Approximate values from a learned model for real and hypothetical materials (not calculations):

Calculations on Al0.5Ga0.5P/Al0.25Ga0.75As0.4375P0.5625 on GaAs(110) with ML-HSE06 + SOC (remark: this method failed a lab check) yield an electron barrier from the first layer into the second of 0.2 eV.
With ML-PBEsol, we obtain for the (112) surface of La2NiAg (P4/mmm) a work function of 2.8 eV.
Calculations on Ba2CeB2WO9 (P21/c) with ML-HSE06 yield an estimated band gap of 1.6 eV.
With ML-r2SCAN, we obtain for HfTiNbGe (P4/mmm, no. 123) an estimated band gap of 0.0 eV.
Calculations on the Mo(110)/MnP-structured IrSi(011) interface with ML-r2SCAN+rVV10 (remark: this method failed a lab check) yield a work of separation of 4.4 J/m².
Calculations on the In–Hf exchange defect in Hf₄Mn₃InSiC₂ (I4/mmm, no. 139) (charge: 0) with ML-r2SCAN yield an energy to exchange two nearby atoms of 2.6 eV.
With ML-r2SCAN+rVV10, we obtain for a film of LaSe(100) on cubic La(100) (remark: this method failed a lab check) a work of separation of 1.2 J/m².
Calculations on non-crystalline W₁₅.₇Si₁₂.₄O₇₁.₉ with ML-r2SCAN+rVV10 (remark: a learned potential made the glass) yield a density of 4.2 g/cm³.
With ML-r2SCAN+rVV10, we obtain for a film of Ti₂C(110) on Pd(111) (remark: this method failed a lab check) a work of separation of 4.9 J/m².
With an ML model of the study of a defect (r2SCAN, against HSE06's band edges), we obtain for an antimony substitutional on tin in BaSn₆O₁₃ (P1̄, no. 2) (remark: further charges may be stable) a defect's formation energy in mid-gap, under the growth that favours it of -1.5 eV.
Calculations on the (110) facet of RhTiZn (P4/nmm, no. 129) with ML-RPBE yield an adsorption energy of CH3 by RPBE of 0.4 eV.
With ML-r2SCAN, we obtain for a film of Pt₃Si on diamond(001) an interface energy of 3.8 J/m².
Calculations on the HfO₂–largely disordered CrHf interface, with 2 interfacial O atoms per nm² with ML-r2SCAN (remark: a learned potential made the glass; this method failed a lab check) yield an effective work function of 3.6 eV.
Calculations on LiZnBr₃ (Cmc2₁, no. 36) with ML-r2SCAN+rVV10 (remark: without LO-TO splitting) yield a highest zone-center phonon frequency of 299 cm-1.
With ML-PBE0, we obtain for Li₆DyV₁₃S₄O₃₃ (P1, no. 1) (remark: without LO-TO splitting) a highest zone-center phonon frequency of 1043 cm-1.
Calculations on InFeSO₄ (Pmc2₁, no. 26) with ML-r2SCAN+U yield a bulk modulus of 53 GPa.